Estimates from a network trained on simulations for known or invented materials (not simulated directly)

ML-r²SCAN predicts that Zr4ON in #164 has a phonon-limited resistivity at 300 K of 53 μΩ cm. ML-r²SCAN predicts that beryllium in platinum at 650 K has a free energy of segregation to grain boundaries of -0.38 eV. ML-r2SCAN+rVV10 gives amorphous Zr76Nb24 oxide (remark: a learned potential made the glass) a Young's modulus of 126 GPa. ML-r²SCAN predicts that Zr4Mg2Sc in #65 has a predicted band gap of 0.00 eV. ML-r2SCAN+U gives VNiLiO4 in #35 a formation energy of -2.09 eV per atom. ML-r²SCAN gives GaZnAu(10-12) surface in #194 a surface energy of 0.67 J/m². ML-GGA-PBEsol predicts that Y3SrTe4 in #221 has a shear modulus of 27.8 GPa. ML-r2SCAN+rVV10 gives TlNH3F3 (2L) (remark: this method failed a lab check) a work of separation of 0.520 J/m². ML-r²SCAN predicts that ZnIrMo3 in #164 has a plasma frequency of 4.71 eV. ML-r2SCAN+rVV10 gives SrGeO3(10-1) with a Ni3Sn4(100) overlayer (remark: this method failed a lab check) a work of separation of 1.00 J/m². ML-r²SCAN predicts that Pd9TaTi6 in #166 has a phonon-limited resistivity at 300 K of 80 μΩ cm. ML-r2SCAN+rVV10 gives NiAl(110) deposited on thortveitite-type Y2Si2O7(110) (remark: this method failed a lab check) a work of separation of 0.96 J/m².